monoclinic AgLi5O3 (C2/c) by ML-r2SCAN shifted to the HSE06 gap => birefringence at long wavelengths 0.053
monoclinic Rb2KBAs2 (C2/c) by ML-r2SCAN+rVV10 shifted to the HSE06 gap => birefringence at long wavelengths 0.63
orthorhombic Y2CsF7 (Cmmm) by ML-r2SCAN shifted to the HSE06 gap => birefringence at long wavelengths 0.0105
monoclinic NbY2AgO6 (P21/c) by ML-r2SCAN shifted to the HSE06 gap => birefringence at long wavelengths 0.054
Cu2SiSe3 (Fdd2) by ML-r2SCAN shifted to the HSE06 gap => birefringence at long wavelengths 0.088
triclinic ReCO4N3Li6 (P-1) by ML-r2SCAN+rVV10 shifted to the HSE06 gap => birefringence at long wavelengths 0.29
monoclinic Np2LiSbS8 (Cm) by ML-r2SCAN+rVV10 shifted to the HSE06 gap => birefringence at long wavelengths 0.32
tetragonal Pb2TlF5 (I4/mcm) by ML-r2SCAN shifted to the HSE06 gap+SOC => birefringence at long wavelengths 0.0211
Sr8CoNb6O24 (P-3m1) by ML-r2SCAN+U shifted to the HSE06 gap => birefringence at long wavelengths 0.039
triclinic Mn12I3BrF20 (P-1) by ML-r2SCAN+U shifted to the HSE06 gap => birefringence at long wavelengths 0.050
monoclinic ordered KBr0.2Cl0.8 (C2/m) by ML-r2SCAN+rVV10 shifted to the HSE06 gap => birefringence at long wavelengths 0.0010
triclinic WTbO4Br (P-1) by ML-r2SCAN shifted to the HSE06 gap => birefringence at long wavelengths 0.106
Li3TeTcN3 (R-3) by ML-r2SCAN shifted to the HSE06 gap => birefringence at long wavelengths 0.38
Rb3Y2InO6 (C2/m) by ML-r2SCAN shifted to the HSE06 gap => birefringence at long wavelengths 0.057
monoclinic MnNbNd2O6 (P21/c) by ML-r2SCAN+U shifted to the HSE06 gap => birefringence at long wavelengths 0.087
Ac2Si2GeN6 (P-1) by ML-r2SCAN shifted to the HSE06 gap => birefringence at long wavelengths 0.066